# Predictions of a model fitted to DFT for known or invented materials

1. silicon carbide [P6_3mc], niobium dopant on a silicon site (Nb_Si): ML-r²SCAN (remark: further charges may be stable) transition level above valence band (0/-1) 2.75 eV
2. Ru2Si3 [Pbcn], B on Si's site: ML-HSE (remark: further charges may be stable) transition level above valence band (0/-1) 0.00 eV
3. CsV4S8 [C2], chromium dopant on a vanadium site (Cr_V): ML-r²SCAN+rVV10 with HSE06 band edges (remark: further charges may be stable) transition level above valence band (0/-1) 1.06 eV
4. SrSnTeO6 [P312], nitrogen dopant on a tellurium site (N_Te): ML-r²SCAN with HSE06 band edges (remark: further charges may be stable) transition level above valence band (0/-1) 2.47 eV
5. Ag3Sn2Hf3P6 [I-43m], tin vacancy (V_Sn): ML-HSE (remark: further charges may be stable) transition level above valence band (0/-1) 0.07 eV
6. MgCd2Te3 [Cc], gold dopant on a magnesium site (Au_Mg): ML-HSE (remark: further charges may be stable) transition level above valence band (0/-1) 0.62 eV
7. Mg2Sn2As3P [C2], Al on Sn's site: ML-r²SCAN+rVV10 with HSE06 band edges (remark: further charges may be stable) transition level above valence band (0/-1) 0.02 eV
8. Zn2Sn2AsP3 [C2], chromium dopant on a zinc site (Cr_Zn): ML-HSE (remark: further charges may be stable) transition level above valence band (0/-1) 1.13 eV
9. Ca2BiF [P21/c], O on F's site: ML-HSE (remark: further charges may be stable) transition level above valence band (0/-1) 0.05 eV
10. InAl3P4 [P-43m], interstitial P: ML-r²SCAN with HSE06 band edges (remark: further charges may be stable) transition level above valence band (0/-1) 1.47 eV
11. BaS2 [C2/c], Br on S's site: ML-DD-RSH-CAM (remark: further charges may be stable) transition level above valence band (0/-1) 2.27 eV
12. LiCu2PS4 [I-42m], phosphorus vacancy (V_P): ML-HSE (remark: further charges may be stable) transition level above valence band (0/-1) 1.39 eV
13. CsNbSBr4 [C2], Nb vacancy: ML-HSE (remark: further charges may be stable) transition level above valence band (0/-1) 1.44 eV
14. ordered Cd0.25Zn0.75S [I-42m], fluorine dopant on a sulfur site (F_S): ML-HSE (remark: further charges may be stable) transition level above valence band (0/-1) 2.45 eV
15. strontium metasilicate [P-1], nitrogen dopant on an oxygen site (N_O): ML-r²SCAN with HSE06 band edges (remark: further charges may be stable) transition level above valence band (0/-1) 2.52 eV
16. Ge3N4 [P63/m], Al on Ge's site: ML-r²SCAN with HSE06 band edges (remark: further charges may be stable) transition level above valence band (0/-1) 0.94 eV
17. Ho3ScS6 [Ia-3], Ho vacancy: ML-r²SCAN+rVV10 with HSE06 band edges (remark: further charges may be stable; 4f levels left out) transition level above valence band (0/-1) 0.92 eV
18. RbPaAs2O6 [R-3], interstitial O: ML-HSE (remark: further charges may be stable) transition level above valence band (0/-1) 1.84 eV
19. praseodymium oxychloride [P4/nmm], oxygen on the chlorine site (O_Cl): ML-HSE (remark: further charges may be stable; 4f levels left out) transition level above valence band (0/-1) 2.38 eV
20. silicon nitride [Fd-3m], titanium dopant on a silicon site (Ti_Si): ML-HSE (remark: further charges may be stable) transition level above valence band (0/-1) 4.06 eV
21. CdAl4P4S [Ima2], magnesium dopant on an aluminum site (Mg_Al): ML-HSE (remark: further charges may be stable) transition level above valence band (0/-1) 0.28 eV
22. Cu2CdGeS4 [I-42m], Al on Ge's site: ML-r²SCAN with HSE06 band edges (remark: further charges may be stable) transition level above valence band (0/-1) 0.07 eV
23. InAlP2 [I-42d], P on Al's site: ML-HSE (remark: further charges may be stable) transition level above valence band (0/-1) 2.13 eV
24. CaCdTi2O6 [Pm], interstitial H: ML-DD-RSH-CAM (remark: further charges may be stable) transition level above valence band (0/-1) 4.54 eV
25. Cu2HgSiTe3Se [Cm], Sn on Si's site: ML-r²SCAN+rVV10 with HSE06 band edges (remark: further charges may be stable) transition level above valence band (0/-1) 0.85 eV
26. Zn3TeSe2 [Cc], nitrogen dopant on a tellurium site (N_Te): ML-r²SCAN+rVV10 with HSE06 band edges (remark: further charges may be stable) transition level above valence band (0/-1) 0.04 eV
27. Ca2Ge3O8 [C2/m], lithium dopant on a calcium site (Li_Ca): ML-r²SCAN with HSE06 band edges (remark: further charges may be stable) transition level above valence band (0/-1) 1.53 eV
28. antimony thiophosphate [P-1], aluminum dopant on a sulfur site (Al_S): ML-HSE (remark: further charges may be stable) transition level above valence band (0/-1) 1.55 eV
29. CuInZrS3 [Cmcm], chromium dopant on a zirconium site (Cr_Zr): ML-HSE (remark: further charges may be stable) transition level above valence band (0/-1) 0.01 eV
30. beta-silicon triboride, phosphorus dopant on a silicon site (P_Si): ML-r²SCAN with HSE06 band edges (remark: further charges may be stable) transition level above valence band (0/-1) 1.91 eV
31. BaAu2SnS4 [C222_1], nitrogen dopant on a sulfur site (N_S): ML-HSE (remark: further charges may be stable) transition level above valence band (0/-1) 0.30 eV
32. Ag2In2TeSe3 [C2], indium vacancy (V_In): ML-HSE (remark: further charges may be stable) transition level above valence band (0/-1) 0.38 eV